Estimates, from a fitted model

For each compound: ML-estimated heat conductivity [W/(m K)]; ML-estimated melting point [K]
KY(MoO4)2: 3.1 1405
Ba4Sb2S: 0.68 1587
CeOPSe$_2$: 1.2 1306
Cu0.75Ag0.2In0.94Ga0.06Te2: 1.8 1012
Cs$_2$O$_4$W: 1.1 1103
Ag$_2$AlInSe$_4$: 0.60 1182
O$_{12}$Sc$_5$Y$_3$ (Ia$\bar{3}$d, #230): 7.9 2497
Ge$_{0.47}$Sn$_{0.53}$: 14 728
Sb$_2$Sn$_2$Te$_5$: 0.54 813
Ba$_3$Ta$_2$Cd$_{0.91}$Ni$_{0.09}$O$_9$: 2.2 2160
CsYb$_{0.17}$Lu$_{0.83}$F$_4$: 1.5 1205
As$_2$Cr (P2$_1$/c, #14): 6.2 1311
CsPS$_2$: 1.1 717
Er$_3$HgNd$_3$O$_{10}$: 1.6 2038
O$_7$Pr$_2$Ti$_2$: 1.8 1980
Cd2SiS4: 1.6 1324